crystal; space group; method; remark; result
AuIrF5; C2/c; ML-r2SCAN meta-GGA; -; ΔEf -1.3 eV per atom
amorphous silver-silicon-tellurium-selenium (36 at.% Ag, 16 at.% Si, 39 at.% Te and 9 at.% Se); -; ML-r2SCAN with HSE06's shift; "a learned potential made the glass; this method failed a lab check"; predicted optical band gap Eg from the Tauc plot 0.9 eV